{"compound": "calcium iridium silicide CaIrSi", "space_group": "#165", "method": "ML-DFT (PBEsol)", "shear modulus [GPa]": 38.9}
{"compound": "BaRhAl", "space_group": "Pnma", "method": "ML-DFT (PBEsol)", "formation energy from the elements [eV/atom]": -0.47}
{"compound": "BaAlO2", "space_group": "P21/m", "system": "(100) surface", "method": "ML-r²SCAN+U", "ionization potential [eV]": 2.45}
{"compound": "Ba5AlAs3H6", "space_group": "Pm", "system": "(100) surface, from the bulk band edges", "method": "ML-r²SCAN+rVV10", "ionization potential [eV]": 2.82}
{"compound": "manganese lead sulfide MnPb2S3", "space_group": "#62", "method": "ML-HSE06+D3", "formation energy from the elements [eV/atom]": -0.73}
{"compound": "silver lutetium niobium oxide Ag3LuNb2O8", "space_group": "#164", "method": "ML-DFT (r2SCAN)", "remark": "without LO-TO splitting", "highest phonon wavenumber at q = 0 (without LO–TO splitting) [cm⁻¹]": 889}
{"compound": "Hf2SiP3", "space_group": "#115", "method": "ML-DFT (r2SCAN)", "unscreened plasma frequency [eV]": 4.20}
{"compound": "Zr-Rh-Cu compound Zr5Rh4Cu", "space_group": "#123", "method": "ML-DFT (r2SCAN)", "unscreened plasma frequency [eV]": 4.96}
{"compound": "Pd-Sr-Au compound PdSr4Au4", "space_group": "#139", "method": "ML-DFT (r2SCAN)", "unscreened plasma frequency [eV]": 4.12}
{"compound": "thallium niobium selenide TlNbSe2", "space_group": "#187", "method": "ML-DFT (r2SCAN)", "formation energy from the elements [eV/atom]": -0.84}
{"compound": "calcium strontium sulfide Ca5SrS6", "space_group": "#12", "method": "ML-r²SCAN+rVV10", "bulk modulus B_0 [GPa]": 61}
{"compound": "amorphous Hf87Si13 oxide", "method": "ML-r²SCAN+rVV10", "remark": "a learned potential made the glass", "density [g/cm^3]": 8.56}
{"compound": "MgCd16Be7O24", "space_group": "Pm", "method": "ML-hybrid DFT (HSE06)", "formation energy from the elements [eV/atom]": -1.57}
{"compound": "nickel copper phosphide Ni2CuP", "space_group": "#123", "method": "ML-hybrid DFT (HSE06)", "estimated E_gap [eV]": 0.00}
{"compound": "indium tin silicide In2SnSi2", "space_group": "#127", "method": "ML-DFT (r2SCAN)", "estimated E_gap [eV]": 0.00}
{"compound": "Zn0.3125Cd0.25Mg0.4375Se/AlSb heterojunction, pseudomorphic on ZnTe(001)", "method": "ML-HSE06 + spin-orbit coupling", "remark": "this method failed a lab check", "VBM of the first layer relative to the second layer [eV]": -1.54}